1. two-layer Cr2Te5: ML-r2SCAN+rVV10 (remark: this method failed a lab check) work of separation 0.46 J/m²